According to ML-HSE06 + SOC, AlAsP (93.75% P)/AlAsP (31.25% P) on GaAs0.875P0.125(001) (remark: this method failed a lab check) has a barrier height for holes going from AlAs0.0625P0.9375 to AlAs0.6875P0.3125 of -0.23 eV.
At the ML-r2SCAN+rVV10 level, amorphous Hf69Ge31 oxide (remark: a learned potential made the glass) shows a density of 7.80 g/cm3.